## triclinic TiTa₂O₇ (No. 2)
ML-r²SCAN+rVV10 results
remark: without LO-TO splitting
ω_max(Γ): 942 1/cm

## monoclinic Sr₃AsN (No. 12), (1 0 0) facet, from the bulk band edges
ML-r²SCAN+rVV10 results
ionisation energy: 2.36 eV

## monoclinic Rb₈TiMn₃Pt₁₂Cl₄₈ (No. 12)
ML-HSE06 results
predicted bandgap energy: 2.07 eV

## Al0.9375Ga0.0625Sb/InAs on Al0.875Ga0.125Sb(001)
ML-HSE06 + spin-orbit coupling results
remark: this method failed a lab check
conduction-band offset (InAs minus Al₀.₉₃₇₅Ga₀.₀₆₂₅Sb): -1.46 eV